Ca$_{3}$Ag$_{2}$Zn$_{2}$P$_{4}$ [P$\bar{3}$m1] by ML-r2SCAN+rVV10 (remark: without LO-TO splitting) -> top optical phonon 312 cm-1
ScTaO4 [P2/c] by ML-r2SCAN meta-GGA (remark: without LO-TO splitting) -> top optical phonon 827 cm-1
LaAl3Zn3Fe6O6F12 [C2/c] by ML-r2SCAN+U (remark: without LO-TO splitting) -> top optical phonon 726 cm-1
Ag6GeO4(SO4) [P-1] by ML-r2SCAN meta-GGA (remark: without LO-TO splitting) -> top optical phonon 1061 cm-1
SrMg$_{2}$Y$_{6}$O$_{12}$ [P$\bar{6}$] by ML-PBE0 (remark: without LO-TO splitting) -> top optical phonon 697 cm-1
V$_{4}$Ga$_{2}$N [I4$_{1}$/amd] by ML-r2SCAN meta-GGA (remark: without LO-TO splitting) -> top optical phonon 623 cm-1
AlBiO$_{3}$ [R$\bar{3}$c] by ML-r2SCAN meta-GGA (remark: without LO-TO splitting) -> top optical phonon 687 cm-1
Zr$_{2}$CuGe$_{4}$ [Cmcm] by ML-r2SCAN meta-GGA (remark: without LO-TO splitting) -> top optical phonon 256 cm-1
La6FeRu2S14 [P3] by ML-r2SCAN meta-GGA (remark: without LO-TO splitting) -> top optical phonon 378 cm-1
BaTeS$_{3}$ [P2$_{1}$/m] by ML-r2SCAN meta-GGA (remark: without LO-TO splitting) -> top optical phonon 378 cm-1
MgZn$_{7}$Se$_{8}$ [P2] by ML-r2SCAN meta-GGA (remark: without LO-TO splitting) -> top optical phonon 296 cm-1
CdAl$_{2}$SnAs$_{4}$ [Pmn2$_{1}$] by ML-r2SCAN+rVV10 (remark: without LO-TO splitting) -> top optical phonon 357 cm-1
CaCoB3O7 [P21] by ML-r2SCAN+U (remark: without LO-TO splitting) -> top optical phonon 1303 cm-1
Ba$_{2}$MnNbGeF$_{9}$ [R$\bar{3}$m] by ML-r2SCAN meta-GGA (remark: without LO-TO splitting) -> top optical phonon 509 cm-1
Al4SiS4 [I-4] by ML-HSEsol (remark: without LO-TO splitting) -> top optical phonon 508 cm-1
Na$_{8}$Ni$_{3}$Pb$_{9}$S$_{16}$ [C2/m] by ML-r2SCAN meta-GGA (remark: without LO-TO splitting) -> top optical phonon 310 cm-1
K$_{2}$SrP$_{4}$O$_{12}$ [I$\bar{4}$] by ML-PBE0 (remark: without LO-TO splitting) -> top optical phonon 1272 cm-1
YP$_{3}$S$_{6}$ [Cccm] by ML-r2SCAN+rVV10 (remark: without LO-TO splitting) -> top optical phonon 575 cm-1
CaAl$_{2}$Si$_{2}$O$_{8}$ [C2/c] by ML-r2SCAN meta-GGA (remark: without LO-TO splitting) -> top optical phonon 1138 cm-1
Ag$_{2}$La(SO$_{4}$)F$_{3}$ [P2$_{1}$/m] by ML-r2SCAN+U (remark: without LO-TO splitting) -> top optical phonon 1158 cm-1
Cs$_{3}$K$_{2}$PuF$_{9}$ [P$\bar{3}$m1] by ML-r2SCAN+rVV10 (remark: without LO-TO splitting) -> top optical phonon 488 cm-1
YGaS$_{2}$ [I4/mcm] by ML-r2SCAN meta-GGA (remark: without LO-TO splitting) -> top optical phonon 342 cm-1
CaZnSnF$_{6}$ [P3] by ML-r2SCAN meta-GGA (remark: without LO-TO splitting) -> top optical phonon 442 cm-1
Mg$_{9}$Fe$_{2}$Ni$_{12}$O$_{23}$ [C2] by ML-r2SCAN+U (remark: without LO-TO splitting) -> top optical phonon 587 cm-1